Surrogate-model predictions

4H-SiC, Vac_C-mediated La_C diffusion, 3+ charge state by estimated r2SCAN meta-GGA => migration barrier 5.54 eV